Machine-learning estimates, not calculations

Within ML-r2SCAN+rVV10, SrZn2P2(0001) covered by Mo3Si(100) (remark: this method failed a lab check: work of separation) is found to have a work of separation W_sep of 2.66 J/m².
Cu(111) on MoC(10−11) (tungsten carbide structure) was studied in ML-r2SCAN+rVV10 (remark: this method has passed no lab check, and failed one on pairs that react), where its work of separation W_sep equals 3.14 J/m².
SiO2(101) (P41212) covered by K3P(0001) was studied in ML-r2SCAN+rVV10, where its work of separation W_sep equals 2 J/m².
Within ML-r2SCAN+rVV10, CaMg2As2(0001) covered by Ag5SbS4(010) is found to have a work of separation W_sep of 0.54 J/m².